Estimated by a model fitted to DFT

1. cassiterite (tin dioxide), beryllium-carbon pair (Beᵢ–C_O): surrogate HSE06 hybrid DFT (remark: shallow levels aren't counted) transition level (+4/+1) above Ev 1.7 eV